Learned estimates of DFT results (not first-principles results):

monoclinic Ba2ZnO3 (001) on a cubic SrTiO3 (110) substrate
functional: ML-r2SCAN+rVV10 with HSE06 band edges
Ev(Ba2ZnO3) - Ev(SrTiO3): 0.30 eV